## Ca₃Y₃Ag₄BiTe₈Se₃ (P2₁)
ML-r²SCAN+rVV10 results
hydrostatic bulk modulus: 46 GPa

## Ba₂MgWO₆(110)/RbErS₂(101̄4) heterojunction, coincidence cell 3
ML-r²SCAN+rVV10 with HSE06 band edges results
remark: 4f levels left out
conduction offset (film less substrate): -0.99 eV

## V₅Ga₂Co₃Si₅Rh₅ (I4̄m2)
ML-r2SCAN results
spin polarisation of current: 19 %

## Y₃GaO₆ (R3̄)
ML-r2SCAN results
vibrational free energy (100 K): 60.3 meV/atom

## ZrPt₆In (P4/mmm)
ML-r2SCAN results
absorption of a small sphere in water (700 to 1350 nm): 2.72 μm²/μm³

## EuSe₂O₂N₂ (R3c)
ML-r2SCAN results
minimum lattice thermal conductivity: 0.515 W/(m K)

## Zn2Au4Sn (Cmmm)
ML-r2SCAN results
plasmonic quality −ε1/ε2 at 633 nm: 1.25

## SrCuScSe₂S (Cmcm), Ba(Sr), in the growth that favours it most
ML-r²SCAN with HSE06 band edges results
remark: further charges may be stable
formation energy with Fermi level at valence band top (charge 0): 0.10 eV

## BaZr₂ZnAuO₉ (I4̄)
ML-r²SCAN shifted to the HSE06 gap results
onset of direct absorption at 10 per μm: 1.62 eV

## AgGeAs (C2)
ML-r2SCAN results
longitudinal sound speed: 3.81 km/s

## Li₃PO₄(100)/Cu₂ZnSiTe₄(103), coincidence cell 3
ML-r²SCAN+rVV10 results
shortest distance across: 1.93 Å

## Mg₂Zn₄InSi₃ (P4̄m2)
ML-r2SCAN results
elastic constant (C66): 24.5 GPa

## amorphous Hf–Al–Si–O (24.9 at.% Hf, 4.8 at.% Al, 4.4 at.% Si and 65.9 at.% O)
ML-r²SCAN with HSE06's shift results
remark: a learned potential made the glass; this method failed a lab check
refractive index at 633 nm: 1.971

## ordered Mg₀.₅Zn₀.₅SiP₂ (I4̄)
ML-r2SCAN results
refractive index: 2.95

## BiAg₆O₈I (Fm3̄m)
ML-r2SCAN results
states at Fermi level: 0.426 per eV per atom

## Sr₂NiGa₃Sn₄ (P4̄m2)
ML-r2SCAN results
interband ε2 (1 eV): 25.5